Crystal & Theory & Remark & Young's modulus [GPa] \\
\hline
Hf0.51La0.37Zr0.12OxNy glass (N/(N+O) = 0.32) & ML-r2SCAN+rVV10 & a learned potential made the glass & 114 \\
amorphous Mo60La35Sn5 oxide & ML-r2SCAN+rVV10 & a learned potential made the glass & 54 \\